# Values estimated by a neural network for materials that may not exist (not calculations)

Calculations on monoclinic tantalum aluminum silicide (Ta3Al2Si4) (C2) with ML-DFT-r2SCAN yield a volume of 15.0 Å3/atom.